Machine-learning estimates, not calculations

When the monoclinic MgWO₄(110)/tetragonal LaOF(100) interface is calculated with estimated r²SCAN+rVV10, the work of separation is 0.86 J/m².

When the cubic PrHg(110)/cubic Nb(110) interface is calculated with estimated r²SCAN+rVV10, the work of separation is 2.57 J/m².

When the tetragonal Ba₃In₂O₆(001)/rhombohedral NiCl₂(0001) interface is calculated with estimated r²SCAN+rVV10, the work of separation is 0.34 J/m².

When the orthorhombic Ta₅B₆(010)/tetragonal RbAlF₄(001) interface is calculated with estimated r²SCAN+rVV10 (remark: this method failed a lab check: work of separation), the work of separation is 0.25 J/m².

We ran estimated r²SCAN+rVV10 on the orthorhombic Ge₂ON₂(110)/hexagonal GaN(101̄0) interface and found that its work of separation is 2.58 J/m².

When the TiSi₂(111) (Fddd)/cubic AuZn(110) interface is calculated with estimated r²SCAN+rVV10, the work of separation is 1.91 J/m².

We ran estimated r²SCAN+rVV10 on the cubic Ta(110)/orthorhombic PtGe₂(010) interface and found that its work of separation is 3.76 J/m².

When the tetragonal RuO₂(110)/rhombohedral BaGeF₆(011̄2) interface is calculated with estimated r²SCAN+rVV10 (remark: this method failed a lab check: work of separation), the work of separation is 0.54 J/m².

When Pmmn CuTe(001) on P-62m Pt2Ge(11-21) is calculated with estimated r²SCAN+rVV10, the work of separation is 0.83 J/m².

When the hexagonal WC(112̄0)/tetragonal W₅Si₃(101) interface is calculated with estimated r²SCAN+rVV10, the work of separation is 5.53 J/m².

When the tetragonal TiAl₃(101)/orthorhombic FeAl₆(001) interface is calculated with estimated r²SCAN+rVV10, the work of separation is 3.24 J/m².

We ran estimated r²SCAN+rVV10 on a film of Pb(001) on β-silicon nitride-type Si₃N₄(0001) (remark: this method failed its lab check) and found that its work of separation is 0.73 J/m².

We ran estimated r²SCAN+rVV10 on I4/mcm Co2B(211) on P63/mmc Hf(0001) and found that its work of separation is 5.14 J/m².

We ran estimated r²SCAN+rVV10 on P63/mmc Pt2Si3(0001) on P63/mmc Pt2B(0001) and found that its work of separation is 3.38 J/m².

We ran estimated r²SCAN+rVV10 on P3121 IrGe4(0001) on P4/mmm MnPd(110) and found that its work of separation is 2.66 J/m².

We ran estimated r²SCAN+rVV10 on the cubic RbAu(110)/triclinic Te₃SeO₈(001) interface and found that its work of separation is 0.44 J/m².

When the monoclinic CoGe(001)/cubic Ca(110) interface is calculated with estimated r²SCAN+rVV10, the work of separation is 2.47 J/m².

When P21/c Sr2B2O5(001) on F-43m ZnS(110) is calculated with estimated r²SCAN+rVV10, the work of separation is 1.1 J/m².

We ran estimated r²SCAN+rVV10 on the hexagonal Cd(101̄0)/tetragonal Y₂BiO₂(103) interface and found that its work of separation is 0.83 J/m².

We ran estimated r²SCAN+rVV10 on the cubic LuMg(100)/tetragonal Gd₂BiO₂(101) interface and found that its work of separation is 2.71 J/m².

When the 4H SiC(101̄0)/rhombohedral Ba₂BiSbO₆(0001) interface is calculated with estimated r²SCAN+rVV10, the work of separation is 2.06 J/m².

When the tetragonal W₂B(001)/cubic YZn(100) interface is calculated with estimated r²SCAN+rVV10, the work of separation is 4.07 J/m².

When Im-3m Cs(110) on Pnma Nb2C(100) is calculated with estimated r²SCAN+rVV10, the work of separation is 0.76 J/m².

When the tetragonal Cr₅B₃(112)/rhombohedral Pd₂₀Te₇(011̄2) interface is calculated with estimated r²SCAN+rVV10, the work of separation is 3.35 J/m².